Neural-network predictions for materials that may not exist (not first-principles results):

With ML-r2SCAN, we obtain for the (0001) surface of HAl11O17 [P63/mmc] an ionization energy of 6.19 eV. With ML-r2SCAN+rVV10, we obtain for the (1 3 1) Li2Ba2USe5 surface [C2/m] an ionization energy of 4.23 eV. With ML-r2SCAN+rVV10, we obtain for the (0 0 1) KLaGeSe4 surface [P2_1] an ionization energy of 4.34 eV. Calculations on the (100) surface of Cd3SiO5 [P4/nmm] with ML-r2SCAN+rVV10 yield an ionization energy of 5.95 eV. With ML-r2SCAN+rVV10, we obtain for the (0 1 0) PbNb2O6 surface [Pbcn] an ionization energy of 6.72 eV. With ML-r2SCAN, we obtain for the (0 1 0) ordered Zr0.5Ti0.5O2 surface [C2/c] an ionization energy of 8.11 eV. Calculations on the (1 0 1) SrZn2As2 surface [Pnma] with ML-r2SCAN yield an ionization energy of 3.58 eV. With ML-r2SCAN, we obtain for the (31-1) surface of LiY2CuSe4 [P2/m] an ionization energy of 4.87 eV. Calculations on the (1 0 0) YAlN2 surface [Pmma] with ML-r2SCAN yield an ionization energy of 3.74 eV. Calculations on the (1 0 1) ZnHfSb2 surface [I-42d] with ML-r2SCAN yield an ionization energy of 4.79 eV. Calculations on the (0 1 0) C8H20N2O2Sn surface [Aea2] with ML-r2SCAN+rVV10 yield an ionization energy of 4.57 eV. Calculations on the (1 0 5) Cs3TbF6 surface [I4/mmm] with ML-r2SCAN (remark: 4f levels left out) yield an ionization energy of 6.41 eV. With ML-r2SCAN+rVV10, we obtain for the (1 0 0) Ag2TiTe2S surface [Cmc2_1] an ionization energy of 5.24 eV. Calculations on the (0 0 1) Ga2Zr2O7 surface [C2/m] with ML-r2SCAN yield an ionization energy of 7.46 eV. Calculations on the (0 0 1) Nb4Sn2GeO16 surface [P2_1] with ML-r2SCAN yield an ionization energy of 7.76 eV. With ML-r2SCAN+rVV10, we obtain for the (11-20) RaPH surface [R3m] an ionization energy of 3.08 eV. Calculations on the (10-1) surface of Be2SiH5S2Cl [C2/m] with ML-r2SCAN yield an ionization energy of 6.64 eV. With ML-r2SCAN, we obtain for the (0 1 0) NiAl31O48 surface [P1] an ionization energy of 6.58 eV. Calculations on the (11-20) NaCu3Zr2O6 surface [P6_3/mcm] with ML-r2SCAN yield an ionization energy of 4.89 eV. With ML-r2SCAN+rVV10, we obtain for the (1 0 0) CaYCuS3 surface [Pnma] an ionization energy of 5.02 eV. With ML-r2SCAN, we obtain for the (0 1 0) NiSn2O5 surface [P-1] an ionization energy of 6.13 eV. Calculations on the (3 0 1) SnSbSe2Cl surface [Pnma] with ML-r2SCAN+rVV10 yield an ionization energy of 5.51 eV. Calculations on the (1 0 0) KHgSe surface [P2_1/c] with ML-r2SCAN yield an ionization energy of 4.10 eV. Calculations on the (10-10) surface of NaBaAsS3 [P-3] with ML-r2SCAN+rVV10 yield an ionization energy of 4.70 eV.